# Machine-learning estimates for real and hypothetical materials (not calculations)

Q: What does ML-r2SCAN with HSE06 band edges give for a potassium dopant on a barium site in barium orthogermanate in P2$_1$/c, monoclinic (remark: further charges may be stable)?
A: The transition level ε(0/−1) measured from the VBM is 1.25 eV.

Task: estimate the ML-r2SCAN with hybrid band edges result for the interface between amorphous Sr$_{0.8}$Si$_{0.2}$O$_{1.2}$ and InP (remark: a learned potential made the glass; this method failed a lab check).
Answer: CBO (insulator relative to the semiconductor) 2.25 eV

Q: What does ML-DFT-r2SCAN give for crystalline TaLuN2 on amorphous SiO2 (remark: a learned potential made the glass; this method failed a lab check)?
A: The effective work function (EWF) is 4.14 eV.

Task: estimate the ML-r2SCAN+rVV10 result for Pt$_2$Br$_3$F$_5$ in P2$_1$, monoclinic (temperature: 300).
Answer: average lattice thermal conductivity κ$_L$ at 300 K without isotope scattering (Boltzmann transport equation, r2SCAN) 1.36 W/m-K